{"formula": "ruthenium dioxide (101) deposited on zinc aluminate (100)", "xc": "ML-r2SCAN+rVV10", "remark": "this method failed a lab check", "ideal work of separation (W_sep) [J m⁻²]": 2.55}